Surrogate-model predictions

ML-predicted r2SCAN+rVV10 predicts that R-3m PdCoO2(01-12) on Pm-3m SrMg(110) has a work of separation of 2.49 J/m².